Estimates for ideal, clean interfaces

PdSi (111)/hexagonal Co (10$\bar{1}$0) junction; ML-estimated r2SCAN+rVV10; separation work 4 J/m²
Mo (110)/Ru$_4$Si$_3$ (001) junction; ML-estimated r2SCAN+rVV10; separation work 4.7 J/m²
Nb (110)/NbTe$_2$ (10$\bar{1}$) junction; ML-estimated r2SCAN+rVV10; separation work 1.9 J/m²
LiI (110)/Cs$_2$ZrCl$_6$ (110) junction; ML-estimated r2SCAN+rVV10; separation work 0.2 J/m²
RuB$_2$ (100)/Ta$_4$AlC$_3$ (0001) junction; ML-estimated r2SCAN+rVV10; separation work 4.9 J/m²
Cmcm Pd3Te2(110) on I4/mcm TlInSe2(100); ML-estimated r2SCAN+rVV10 (remark: this method failed a lab check: work of separation); separation work 0.7 J/m²
Nb (110)/TiAl-terminated Ti$_3$AlN (001) interface; ML-estimated r2SCAN+rVV10 (remark: this method has passed no lab check, and failed one on pairs that react); ideal work of separation (W$_{sep}$) 3.5 J/m²
Rh (111)/TaN-terminated Ta$_2$N (10$\bar{1}$1) interface; ML-estimated r2SCAN+rVV10 (remark: this method has passed no lab check, and failed one on pairs that react); ideal work of separation (W$_{sep}$) 4 J/m²
cubic C (110)/RbN$_3$ (001) junction; ML-estimated r2SCAN+rVV10; separation work 1.3 J/m²
Sr$_3$P$_2$O$_8$ (0001)/rhombohedral Al$_2$O$_3$ (01$\bar{1}$2) junction; ML-estimated r2SCAN+rVV10; separation work 1.3 J/m²
Fm-3m LiF(100) on Pnnm In4Se3(100); ML-estimated r2SCAN+rVV10; separation work 0.3 J/m²
tetragonal MoO$_2$ (100)/CuAlSe$_2$ (103) junction; ML-estimated r2SCAN+rVV10 (remark: this method failed a lab check: work of separation); separation work 1.4 J/m²
YMg (111)/body-centered cubic W (111) junction; ML-estimated r2SCAN+rVV10; separation work 3.5 J/m²
CaMoO$_4$ (101)/Sr$_2$ZnN$_2$ (110) junction; ML-estimated r2SCAN+rVV10; separation work 1.3 J/m²
TaSb$_2$ (20$\bar{1}$)/NaScO$_2$ (10$\bar{1}$4) junction; ML-estimated r2SCAN+rVV10 (remark: this method failed a lab check: work of separation); separation work 0.4 J/m²
rock-salt NbN (100)/Pd$_4$S (001) junction; ML-estimated r2SCAN+rVV10; separation work 2.8 J/m²
MoSi$_2$ (110)/HfMo$_2$ (111) junction; ML-estimated r2SCAN+rVV10; separation work 4.9 J/m²
Fm-3m Ac(111) on P-3m1 MgBr2(0001); ML-estimated r2SCAN+rVV10 (remark: this method failed a lab check: work of separation); separation work 0.4 J/m²
TiSi (210)/PdGa (100) junction; ML-estimated r2SCAN+rVV10; separation work 2.5 J/m²
VN (100)/RuTe$_2$ (100) junction; ML-estimated r2SCAN+rVV10 (remark: this method failed a lab check: work of separation); separation work 1 J/m²
Fd-3m Mg2GeO4(110) on Pm-3m ScF3(110); ML-estimated r2SCAN+rVV10; separation work 2.6 J/m²
YbIn (100)/CuScO$_2$ (11$\bar{2}$0) junction; ML-estimated r2SCAN+rVV10 (remark: this method failed a lab check: work of separation); separation work 1.3 J/m²
Bi$_2$OS$_2$ (001)/cubic LaAlO$_3$ (110) junction; ML-estimated r2SCAN+rVV10; separation work 0.6 J/m²
ZnGa$_2$O$_4$ (110)/ZnSe (110) junction; ML-estimated r2SCAN+rVV10; separation work 1 J/m²